compound; space group; case; functional; remark; result
Ni₁₀Ge₃O₁₆(10-11) slab; R-3m; from the bulk band edges; ML-HSE06; -; E_vac − E_VBM 5.97 eV
Cm ScAl₃N₄ (010) [wurtzite (11-20)] deposited on Pnma CuSbS₂ (001), coincidence cell 2; -; -; ML-r2SCAN+rVV10 with HSE06 band edges; -; VBM of ScAl₃N₄ relative to CuSbS₂ -1.29 eV
AlPt₂Li(010) slab; P2₁; -; ML-r2SCAN; -; surface energy γ 1.44 J/m2
monolayer GaTe/AuAl₂ (111) interface; -; -; ML-r2SCAN+rVV10; -; unrelaxed work of separation W_sep 0.44 J/m2
monolayer Bi₂Se₃/Sc (0001) interface; -; -; ML-r2SCAN+rVV10; -; unrelaxed work of separation W_sep 5.70 J/m2
Ga₂BaP₂O₇; R32; -; ML-r2SCAN; -; ε∞ 2.81
VCu₃S₄; P-43m; antisite copper on the vanadium sublattice (Cu_V); ML-HSE06; further charges may be stable; (0/−) CTL above the VBM 0.63 eV
In0.125Al0.375Ga0.5N/Mg0.25Zn0.75O on GaN(0001); -; -; ML-HSE06 with spin–orbit coupling; this method failed a lab check; VBM of In₀.₁₂₅Al₀.₃₇₅Ga₀.₅N relative to Mg₀.₂₅Zn₀.₇₅O 0.02 eV
Ga8SbAs7; F-43m; -; ML-r2SCAN+rVV10; -; shear modulus 45.5 GPa
monolayer WSe2 on RhTe2; -; -; ML-r2SCAN+rVV10; -; unrelaxed work of separation W_sep 0.32 J/m2
Rh₈RuPd₇Zr₈Ge₈(110) slab; F-43m; -; ML-RPBE; -; DFT (RPBE) adsorption energy for H* -0.63 eV
LaZnSiSb; P4/nmm; -; ML-r2SCAN+rVV10; -; plasma energy ħω_p 3.54 eV
Cu3Ga3Te4Se2; Cc; -; ML-r2SCANh; -; ε∞ 9.6
Nb₂ZrCl₆; P-1; carbon at an interstitial site (Cᵢ); an ML model of the study of a defect (r2SCAN+rVV10, against HSE06's band edges); further charges may be stable; mid-gap defect formation energy in the most favourable chemical-potential limit 2.24 eV
Pd₂GdCaAs₂(021) slab; Pmn2₁; -; ML-r2SCAN; -; surface energy γ 1.04 J/m2
BiRh₆Ir₅; I4mm; -; ML-r2SCAN; -; B0 253 GPa
Pm-3m Ba₃SnO (110)/Fm-3m CaSe (100) stack; -; -; ML-r2SCAN+rVV10 with HSE06 band edges; this method failed a lab check; n-type Schottky barrier 0.17 eV
SmIrCu2; Cmcm; -; ML-r2SCAN; -; electrical resistivity at 300 K 28.4 μΩ·cm
CoFe₃Nd₃Si₄(111) slab; Pm-3n; -; ML-r2SCAN; -; surface energy γ 1.37 J/m2
Ga₂Ni₂Y₃; Pbcm; -; ML-r2SCAN; -; predicted bandgap 0.00 eV
ordered In₀.₈₇₅Ga₀.₁₂₅Sb; F-43m; neutral vacant gallium site (Va_Ga), Ga-rich; ML-r2SCAN+rVV10; -; formation energy 2.10 eV
Ba5MgNp2PF17; P212121; -; ML-r2SCAN; -; total (electronic + ionic) dielectric constant 11.6
Sn3Pt5Pb2O20; Cm; temperature: 300; ML-r2SCAN; -; average LTC at room temperature excluding isotope scattering, from r2SCAN Boltzmann transport calculations 19.1 W/(m K)
amorphous Cu88Na12 oxide; -; -; ML-r2SCAN; a learned potential made the glass; static dielectric constant 12.6
manganese(II) selenide; Fm-3m; -; ML-r2SCAN; -; mean linear CTE at room temperature 16.2 ×10⁻⁶ K⁻¹
Cr₂MnO₅; C2/c; -; ML-HSE06; -; shear modulus 114 GPa
Ca2BSi2; I4/mmm; (105) surface; ML-r2SCAN; -; work function φ 3.16 eV
RhFe₃(0001) slab; P6₃/mmc; -; ML-r2SCAN; -; surface energy γ 2.15 J/m2
Sr2GeTe2S2; P21/m; -; ML-r2SCAN+rVV10; -; hole mass 0.48 m₀
amorphous Hf56Ag44 oxynitride with 56% N; -; -; ML-r2SCAN with HSE06's shift; "a learned potential made the glass; this method failed a lab check"; predicted Tauc gap 2.52 eV
Ruddlesden–Popper In₂La₂BaO₇; -; antisite lanthanum on the barium sublattice (La_Ba); ML-r2SCAN with HSE06 band edges; further charges may be stable; (+/0) CTL above the VBM 4.09 eV
P6₃mc CdS (0001)B deposited on Pn-3m Cu₂O (110); -; -; ML-r2SCAN+rVV10 with HSE06 band edges; -; VBM of CdS relative to Cu₂O -0.99 eV